| Crystal | Symmetry | System | Theory | Result |
|---|---|---|---|---|
| SnTiRa₂O₆ | Fm-3m | evaluated at temperature T = 300 K | ML-r2SCAN meta-GGA | isotopically pure lattice thermal conductivity 7.7 W m⁻¹ K⁻¹ |
| KNiH3 | Pm-3m | at 300 K | ML-r2SCAN meta-GGA | isotopically pure lattice thermal conductivity 20.9 W m⁻¹ K⁻¹ |
| Pb4Zr3TiO12 | R3c | at 300 K | ML-r2SCAN meta-GGA | isotopically pure lattice thermal conductivity 1.37 W m⁻¹ K⁻¹ |
| H₂₇C₁₈N₅O₈ | R3m | temperature: 300 | ML-r2SCAN+rVV10 | average LTC at room temperature excluding isotope scattering, from r2SCAN Boltzmann transport calculations 1.62 W m⁻¹ K⁻¹ |
| K4Zn6Cd6Te19Se3 | P-1 | - | ML-r2SCAN+rVV10 | average LTC at room temperature excluding isotope scattering, from r2SCAN Boltzmann transport calculations 0.48 W m⁻¹ K⁻¹ |
| AlLi₃As₂ | I-42d | temperature: 300 | ML-r2SCAN meta-GGA | average LTC at room temperature excluding isotope scattering, from r2SCAN Boltzmann transport calculations 4.3 W m⁻¹ K⁻¹ |
| BaGe2O5 | Cmce | at 300 K | ML-r2SCAN meta-GGA | isotopically pure lattice thermal conductivity 4.8 W m⁻¹ K⁻¹ |
| WZr₂O₆ | P-1 | evaluated at temperature T = 300 K | ML-r2SCAN+U | isotopically pure lattice thermal conductivity 18.6 W m⁻¹ K⁻¹ |
| Mg3P2 | P42/nmc | - | ML-r2SCAN+rVV10 | average LTC at room temperature excluding isotope scattering, from r2SCAN Boltzmann transport calculations 5.8 W m⁻¹ K⁻¹ |
| KSrNb2O6I | Immm | at 300 K | ML-r2SCAN meta-GGA | isotopically pure lattice thermal conductivity 2.95 W m⁻¹ K⁻¹ |
| AuTeO₃ | P-1 | - | ML-r2SCAN+rVV10 | average LTC at room temperature excluding isotope scattering, from r2SCAN Boltzmann transport calculations 3.4 W m⁻¹ K⁻¹ |
| Sr₂K₂Si₅O₁₃ | P-1 | temperature: 300 | ML-r2SCAN meta-GGA | average LTC at room temperature excluding isotope scattering, from r2SCAN Boltzmann transport calculations 1.35 W m⁻¹ K⁻¹ |
| BaLi₂SiS₄ | I-42m | evaluated at temperature T = 300 K | ML-r2SCAN meta-GGA | isotopically pure lattice thermal conductivity 3.7 W m⁻¹ K⁻¹ |
| Cu2FeGaS4 | I-42m | temperature: 300 | ML-r2SCAN+rVV10 | average LTC at room temperature excluding isotope scattering, from r2SCAN Boltzmann transport calculations 12.3 W m⁻¹ K⁻¹ |
| Zn3Ga10Sn5Ge2Sb8As12 | P21 | at 300 K | ML-r2SCAN+rVV10 | isotopically pure lattice thermal conductivity 12.6 W m⁻¹ K⁻¹ |
| pyrochlore erbium stannate | - | - | ML-r2SCAN meta-GGA | average LTC at room temperature excluding isotope scattering, from r2SCAN Boltzmann transport calculations 3.06 W m⁻¹ K⁻¹ |
| BaTlVAg2W5S16 | P21/m | at 300 K | ML-r2SCAN+rVV10 | isotopically pure lattice thermal conductivity 1.25 W m⁻¹ K⁻¹ |
| Ce₂N₂S | P-3m1 | temperature: 300 | ML-r2SCAN meta-GGA | average LTC at room temperature excluding isotope scattering, from r2SCAN Boltzmann transport calculations 14.8 W m⁻¹ K⁻¹ |
| VAl₃Ca₃Ge₂O₁₄ | P321 | evaluated at temperature T = 300 K | ML-r2SCAN meta-GGA | isotopically pure lattice thermal conductivity 1.47 W m⁻¹ K⁻¹ |
| VGaSe₃ | Pnma | evaluated at temperature T = 300 K | ML-r2SCAN+rVV10 | isotopically pure lattice thermal conductivity 6.4 W m⁻¹ K⁻¹ |
| SnHgK₂Se₄ | Fmmm | - | ML-r2SCAN+rVV10 | average LTC at room temperature excluding isotope scattering, from r2SCAN Boltzmann transport calculations 0.53 W m⁻¹ K⁻¹ |
| Sc₃CuO₆ | P-1 | evaluated at temperature T = 300 K | ML-r2SCAN meta-GGA | isotopically pure lattice thermal conductivity 9.1 W m⁻¹ K⁻¹ |
| SnGaSiAs | R3m | temperature: 300 | ML-r2SCAN+rVV10 | average LTC at room temperature excluding isotope scattering, from r2SCAN Boltzmann transport calculations 42 W m⁻¹ K⁻¹ |
| indium(III) chloride (InCl₃) | P-31c | evaluated at temperature T = 300 K | ML-r2SCAN+U+rVV10 | isotopically pure lattice thermal conductivity 2.20 W m⁻¹ K⁻¹ |